A fitted model's guesses for materials that may not exist (not calculations).

crystal	symmetry	theory	remark	result
GaAu2Zn2	P2/m	ML-r2SCAN meta-GGA	-	estimated band-gap energy 0.00 eV
BiCrHfO6	P42nm	ML-HSE06 hybrid DFT	-	estimated band-gap energy 2.36 eV
YAs on top of 6H-SiC (000-1)	-	ML-r2SCAN meta-GGA	-	interfacial energy per unit area (γ_int) 2.32 J m-2
Zn5SeS4(0 0 1) slab	P2_1/c	ML-r2SCAN+rVV10	-	ionisation energy 6.23 eV
Ti3SiC2 on top of BP (001)	-	ML-r2SCAN meta-GGA	-	interfacial energy per unit area (γ_int) -0.27 J m-2
a-Al-O-C (16 at.% O and 8 at.% C, balance Al, 2.470 g/cm3)	-	ML-r2SCAN+rVV10	a learned potential made the glass	Young's modulus E 129 GPa
trigonal La2O3 (0001) on t-ZrO2 (101)	-	ML-r2SCAN+rVV10 with HSE06 band edges	-	valence-band edge of La2O3 above that of ZrO2 0.59 eV
tetragonal Sr2ZnN2 (110) contacted by bcc Cs (110)	-	ML-r2SCAN+rVV10 with HSE06 band edges	this method failed a lab check	Schottky barrier height for electrons 0.08 eV
a-Te-S-As-P (35 at.% S, 10 at.% As and 9 at.% P, balance Te)	-	ML-r2SCAN with HSE06's shift	a learned potential made the glass; this method failed a lab check	estimated Tauc-plot optical bandgap 0.81 eV
amorphous titanium niobium hafnium lanthanum oxide (Nb/(Ti+Nb+Hf+La) = 0.32, Hf/(Ti+Nb+Hf+La) = 0.26, La/(Ti+Nb+Hf+La) = 0.06)	-	ML-r2SCAN with HSE06's shift	a learned potential made the glass; this method failed a lab check	estimated Tauc-plot optical bandgap 4.21 eV
BiGaO3–PbZrO3 heterointerface grown on BaHf0.75Sn0.25O3(001)	-	an ML model of a dielectric-dependent hybrid with spin–orbit coupling	this method failed a lab check	conduction-band edge of PbZrO3 above that of BiGaO3 0.79 eV
Pnnm FeP2(010) on F-43m AlAs(110)	-	ML-r2SCAN+rVV10 with HSE06 band edges	-	valence-band edge of FeP2 above that of AlAs -0.31 eV